# Learned estimates of DFT results for materials that may not exist

- Fe3Si(100) (Fm-3m) on NaCl(100) (Fm-3m), coincidence cell 2: ML-r2SCAN+rVV10 with HSE06 band edges (remark: this method failed a lab check) Schottky barrier to the conduction band 1.9 eV
- TaN(100) (Fm-3m) on CrN(100) (Fm-3m): ML-r2SCAN+rVV10 with HSE06 band edges (remark: this method failed a lab check) Schottky barrier to the conduction band 0.3 eV
- Pm-3m HoTl(100) on P212121 As2O5(100): ML-r2SCAN+rVV10 with HSE06 band edges (remark: this method failed a lab check; 4f levels left out) Schottky barrier to the conduction band 0.0 eV
- YSi2(11-20) (P6/mmm) on Ga2O3(0001) (R-3c): ML-r2SCAN+rVV10 with HSE06 band edges (remark: this method failed a lab check) Schottky barrier to the conduction band 0.8 eV
- P63/mmc Ti3SiC2(0001) on Cmcm AlNO4(001): ML-r2SCAN+rVV10 with HSE06 band edges (remark: this method failed a lab check) Schottky barrier to the conduction band 1.3 eV
- Cmmm Ta5B6(010) on Pnma CsPbBr3(010): ML-r2SCAN+rVV10 with HSE06 band edges (remark: this method failed a lab check) Schottky barrier to the conduction band 0.9 eV
- WN(10-12) (P-6m2) on Sb2Te3(0001) (R-3m): ML-r2SCAN+rVV10 with HSE06 band edges (remark: this method failed a lab check) Schottky barrier to the conduction band -0.2 eV
- TiAl(110) (P4/mmm) on BaCu2Se2(100) (Pnma): ML-r2SCAN+rVV10 with HSE06 band edges (remark: this method failed a lab check) Schottky barrier to the conduction band 0.8 eV
- Mo2N(001) (I41/amd) on Ba2ZnN2(001) (I4/mmm): ML-r2SCAN+rVV10 with HSE06 band edges (remark: this method failed a lab check) Schottky barrier to the conduction band 0.4 eV
- Fm-3m LuS(100) on R-3m Bi2GeTe4(0001): ML-r2SCAN+rVV10 with HSE06 band edges (remark: this method failed a lab check) Schottky barrier to the conduction band -0.7 eV
- Pd4Se(100) (P-421c) on AlGaN2(010) (Pmc21) [wurtzite (10-10)]: ML-r2SCAN+rVV10 with HSE06 band edges (remark: this method failed a lab check) Schottky barrier to the conduction band 2.5 eV
- Mo2N(001) (I41/amd) on KCl(100) (Fm-3m): ML-r2SCAN+rVV10 with HSE06 band edges (remark: this method failed a lab check) Schottky barrier to the conduction band 1.3 eV